Estimated by a model fitted to DFT

At the ML-r2SCAN level, mobile interstitial Fe carrying total charge +3 in wurtzite GaN shows a kinetic barrier to long-range diffusion of 1.51 eV. At the ML-r2SCAN level, Li_Al + V_Al complex carrying total charge -5 in AlN (P63mc) (wurtzite) shows a rate-limiting migration barrier of 2.2 eV. According to ML-predicted r2SCAN, migration of interstitial Fe in YOF (R-3m) (rhombohedral, charge 0) has a migration barrier of 1.87 eV. According to surrogate r2SCAN, Pt(i), q = +1 in zinc-blende ZnS has a migration barrier of 0.47 eV.